According to ML-HSE06 + SOC, the interface of CdTe with Hg0.5Cd0.5S0.125Te0.875 on a (001) CdSe0.75Te0.25 substrate has a predicted second layer's gap of 0.394 eV.

According to ML-r2SCAN + SOC, Na2CsPS4 [P-42_1c] has a valence spin splitting of 0.02 meV.

According to ML-r²SCAN, Mg2AgGe3 [Fmmm] has a sunlight absorbed by an opaque piece of 40.4 %.

At the ML-r²SCAN level, PdNiSrGe2 [I-4m2] (remark: probably metallic, and in good metals electrons carry most of the heat) shows a minimum lattice thermal conductivity of 0.685 W/(m K).

At the ML-r2SCAN with HSE06 band edges level, Zn on Ga's site in Ga2Si2O7 [P21/c] (remark: further charges may be stable) shows a transition level below conduction band (0/-1) of 4.32 eV.

At the ML-r2SCAN and HSE06 level, Pb3As2O8 [P2_1/c] shows a total infrared intensity of 9393 km/mol.

At the ML-r²SCAN level, Co9Ge4Pt3 [Cm] shows a volume of 12.4 Å³ per atom.

According to ML-r²SCAN, ZnNa3Br5 [P1] has a r2SCAN gap without the coupling of 4.18 eV.

At the ML-r²SCAN level, Sn4Pt3Ni [P2/m] shows an elastic constant (C33) of 217 GPa.

According to ML-r²SCAN, IrCrTaC [P6_3mc] has an interband ε2 (0.75 eV) of 55.

According to ML-r²SCAN, Ba2Sr3In5Pd10 [P63/mmc] has an interband ε2 (1.5 eV) of 13.1.

According to ML-HSE06 + SOC, the interface of In0.625Al0.375As0.75P0.25 with InGaP (In content 87.5%) on a (001) InP substrate has a predicted first layer's gap of 1.36 eV.